CoNi2TeO6 [R3] was studied in ML-r2SCAN+U, where its valence-band hole effective mass equals 9.3 m₀.
Within ML-r2SCAN+rVV10, ordered K0.5Rb0.5CaInCl6 [P-3m1] is found to have a valence-band hole effective mass of 8.9 m₀.